Neural-network predictions for materials that may not exist

[ML-HSE06 with spin–orbit coupling] InSb–Si1−xGex (x = 0.625) heterointerface (substrate: InP(001)) (remark: this method failed a lab check): band offset CBM(Si0.375Ge0.625) − CBM(InSb) = -0.20 eV
[ML-HSE06 with spin–orbit coupling] GaAs/In0.5Al0.5As on GaAs(001) (remark: this method failed a lab check): band offset CBM(In0.5Al0.5As) − CBM(GaAs) = 0.11 eV
[ML-HSE06 with spin–orbit coupling] AlxGa1−xAs (x = 0.5625)–ZnSe heterointerface (substrate: GaAs(110)) (remark: this method failed a lab check): band offset CBM(ZnSe) − CBM(Al0.5625Ga0.4375As) = -0.36 eV
[ML-HSE06 with spin–orbit coupling] InxGa1−xAs (x = 0.9375)–GaAs1−xPx (x = 0.0625) heterointerface (substrate: InAs(001)) (remark: this method failed a lab check): band offset CBM(GaAs0.9375P0.0625) − CBM(In0.9375Ga0.0625As) = 0.23 eV
[ML-HSE06 with spin–orbit coupling] InxGa1−xSb (x = 0.25)–In0.625Ga0.375As0.625Sb0.375 heterointerface (substrate: ZnTe(001)) (remark: this method failed a lab check): band offset CBM(In0.625Ga0.375As0.625Sb0.375) − CBM(In0.25Ga0.75Sb) = -0.58 eV
[ML-HSE06 with spin–orbit coupling] InxAl1−xAs (x = 0.75)–InxAl1−xP (x = 0.5625) heterointerface (substrate: InP(001)) (remark: this method failed a lab check): band offset CBM(In0.5625Al0.4375P) − CBM(In0.75Al0.25As) = 0.51 eV
[ML-HSE06 with spin–orbit coupling] In0.6875Al0.25Ga0.0625P/In0.5Al0.5As0.5Sb0.5 on GaAs(110) (remark: this method failed a lab check): band offset CBM(In0.5Al0.5As0.5Sb0.5) − CBM(In0.6875Al0.25Ga0.0625P) = -0.25 eV
[ML-HSE06 with spin–orbit coupling] Si0.375Ge0.625/Si0.78125Ge0.21875 on Si0.75Ge0.25(001) (remark: this method failed a lab check): band offset CBM(Si0.78125Ge0.21875) − CBM(Si0.375Ge0.625) = -0.21 eV
[ML-HSE06 with spin–orbit coupling] In0.125Ga0.875As0.5625P0.4375–In0.3125Al0.6875As0.5Sb0.5 heterointerface (substrate: AlAs0.4375Sb0.5625(001)) (remark: this method failed a lab check): band offset CBM(In0.3125Al0.6875As0.5Sb0.5) − CBM(In0.125Ga0.875As0.5625P0.4375) = 0.75 eV
[ML-HSE06 with spin–orbit coupling] GaN–In0.375Al0.1875Ga0.4375N heterointerface (substrate: ZnO(10−10)) (remark: this method failed a lab check): band offset CBM(In0.375Al0.1875Ga0.4375N) − CBM(GaN) = -0.62 eV
[ML-HSE06 with spin–orbit coupling] In0.625Ga0.375As/AlP on In0.625Al0.375As(001) (remark: this method failed a lab check): band offset CBM(AlP) − CBM(In0.625Ga0.375As) = 0.36 eV
[ML-HSE06 with spin–orbit coupling] Si1−xGex (x = 0.625)–In0.5Al0.5As0.75Sb0.25 heterointerface (substrate: Si0.5Ge0.5(001)) (remark: this method failed a lab check): band offset CBM(In0.5Al0.5As0.75Sb0.25) − CBM(Si0.375Ge0.625) = 0.00 eV
[ML-HSE06 with spin–orbit coupling] InAs–Cd0.6875Mg0.3125S0.1875Se0.8125 heterointerface (substrate: InP(001)) (remark: this method failed a lab check): band offset CBM(Cd0.6875Mg0.3125S0.1875Se0.8125) − CBM(InAs) = 0.47 eV
[ML-HSE06 with spin–orbit coupling] Si1−xGex (x = 0.75)–Si1−xGex (x = 0.0625) heterointerface (substrate: In0.4375Ga0.5625As(001)) (remark: this method failed a lab check): band offset CBM(Si0.9375Ge0.0625) − CBM(Si0.25Ge0.75) = -0.47 eV
[ML-HSE06 with spin–orbit coupling] In0.0625Al0.9375N/In0.125Al0.875N on Al0.0625Ga0.9375N(0001) (remark: this method failed a lab check): band offset CBM(In0.125Al0.875N) − CBM(In0.0625Al0.9375N) = -0.38 eV
[ML-HSE06 with spin–orbit coupling] InP–ZnSe1−xTex (x = 0.375) heterointerface (substrate: InP(001)) (remark: this method failed a lab check): band offset CBM(ZnSe0.625Te0.375) − CBM(InP) = 0.50 eV
[ML-HSE06 with spin–orbit coupling] Zn0.6875Cd0.3125Se/Al0.75Ga0.25As on In0.125Al0.875As(001) (remark: this method failed a lab check): band offset CBM(Al0.75Ga0.25As) − CBM(Zn0.6875Cd0.3125Se) = 0.55 eV
[ML-HSE06 with spin–orbit coupling] In0.6875Ga0.3125As0.5625P0.4375–AlAs1−xPx (x = 0.3125) heterointerface (substrate: GaAs(110)) (remark: this method failed a lab check): band offset CBM(AlAs0.6875P0.3125) − CBM(In0.6875Ga0.3125As0.5625P0.4375) = 0.27 eV
[ML-HSE06 with spin–orbit coupling] In0.1875Al0.3125Ga0.5P/In0.1875Al0.6875Ga0.125P on GaAs0.0625P0.9375(001) (remark: this method failed a lab check): band offset CBM(In0.1875Al0.6875Ga0.125P) − CBM(In0.1875Al0.3125Ga0.5P) = -0.22 eV
[ML-HSE06 with spin–orbit coupling] Zn0.125Cd0.875S0.1875Se0.5Te0.3125–Al0.6875Ga0.3125As0.75Sb0.25 heterointerface (substrate: Zn0.6875Cd0.3125S(110)) (remark: this method failed a lab check): band offset CBM(Al0.6875Ga0.3125As0.75Sb0.25) − CBM(Zn0.125Cd0.875S0.1875Se0.5Te0.3125) = 0.68 eV
[ML-HSE06 with spin–orbit coupling] InxAl1−xAs (x = 0.25)–InxAl1−xP (x = 0.3125) heterointerface (substrate: GaAs0.5625Sb0.4375(001)) (remark: this method failed a lab check): band offset CBM(In0.3125Al0.6875P) − CBM(In0.25Al0.75As) = -0.32 eV
[ML-HSE06 with spin–orbit coupling] AlxGa1−xAs (x = 0.8125)–In0.6875Al0.3125As0.75Sb0.25 heterointerface (substrate: InP(110)) (remark: this method failed a lab check): band offset CBM(In0.6875Al0.3125As0.75Sb0.25) − CBM(Al0.8125Ga0.1875As) = -0.33 eV
[ML-HSE06 with spin–orbit coupling] In0.3125Ga0.6875P/AlAs0.625P0.375 on GaAs(110) (remark: this method failed a lab check): band offset CBM(AlAs0.625P0.375) − CBM(In0.3125Ga0.6875P) = -0.19 eV
[ML-HSE06 with spin–orbit coupling] InxGa1−xAs (x = 0.0625)–In0.375Al0.625As0.875Sb0.125 heterointerface (substrate: Al0.125Ga0.875As0.75Sb0.25(001)) (remark: this method failed a lab check): band offset CBM(In0.375Al0.625As0.875Sb0.125) − CBM(In0.0625Ga0.9375As) = 0.43 eV